According to ML-r2SCAN+rVV10, the (110) surface of Sr₄KSiS₄ in Pban has an ionization potential of 2.86 eV.

At the ML-r2SCAN level, the (001) surface of PbK₂S₃ in Cmce shows an ionization potential of 5.62 eV.

According to ML-r2SCAN, the (010) surface of BiNa₂SbO₆ in Pnn2 has an ionization potential of 6.64 eV.

At the ML-r2SCAN+rVV10 level, the (001) surface of ZnBeHg₂S₄ in I4̄2m shows an ionization potential of 5.67 eV.

At the ML-r2SCAN+rVV10 level, the (001) surface of TiOSe in C2 shows an ionization potential of 6.34 eV.

According to ML-r2SCAN+U+rVV10, the (1110) surface of PaCrSi₂O₈ in I4̄m2 has an ionization potential of 6.85 eV.

At the ML-r2SCAN level, the (110) surface of Ca₆Si₂O₉Te in Fm3̄m shows an ionization potential of 4.23 eV.

According to ML-r2SCAN, the (112) surface of HfGe3O8 in P-1 has an ionization potential of 7.81 eV.

At the ML-r2SCAN+rVV10 level, the (11-21) surface of MgZn4O5 in P3m1 shows an ionization potential of 5.68 eV.

According to ML-r2SCAN, the (010) surface of Ca2Al2SiO7 in P21 has an ionization potential of 5.98 eV.

According to ML-r2SCAN, the (100) surface of Sn₂LiCl₅ in Cmcm has an ionization potential of 6.67 eV.

At the ML-r2SCAN level, the (10-1) surface of K3Pb2SbO6 in C2/m shows an ionization potential of 3.88 eV.